Throughout this document, values are a machine-learned model's estimates of what the named functional would produce, not calculations or measurements. Some random noise has been added.

With exchange and correlation described by estimated HSE06, the binding energy (energy cost of separating the pair) for neutral pair from neutral constituents for Ag on Ge's site next to Be on Ge's site in diamond-cubic Ge (Fd-3m) is 0.38 eV.
For reference, the estimated HSE06 trap binding energy (last interstitial only, all species neutral, positive if trapped) for an extra sulfur atom between lattice sites held at a vacancy with one Si on neighbouring lattice sites in α-Ge is 3.33 eV.
Property: work of separation after relaxation; system: an overlayer of W (110) on rock salt-structured MgO (001) with an amount of nitrogen equivalent to 0.83 ML at the buried interface (remark: this method failed a lab check: a work of adhesion's change between two substrates); estimated r²SCAN+rVV10 value: about 0.9 J/m2.
What does estimated HSE06 give for the stepwise interstitial binding energy of the defect in diamond-cubic germanium made by adding interstitial oxygen to a vacancy decorated with four Bi on adjacent substitutional sites (remark: all defects neutral)? 0.27 eV.
For a single niobium interstitial at the buried interface of CoSi-covered SiGe (110) (remark: an idealized interface), we find the estimated r2SCAN bulk-to-interface segregation energy to be about -2.9 eV.
This section concerns a substitutional selenium atom in the interfacial region of Ni₃Ge (Cu3Au type)/Si (110) (remark: an idealized interface), whose segregation energy (negative when the best interface site is more stable than a site inside the semiconductor) in estimated r2SCAN is -2.1 eV.
The segregation energy (dopant energy at the best interface site minus that inside the semiconductor) for a substitutional antimony atom at the interface of YRh₂ on Si (100) (remark: an idealized interface), according to estimated r2SCAN, is -0.6 eV.
Using estimated r2SCAN, we find that the segregation energy (minimum dopant energy over interface sites minus its energy within the semiconductor) for an interface between CuAl and Si (100) containing an extra chlorine atom between lattice sites (remark: an idealized interface) is -1.98 eV.
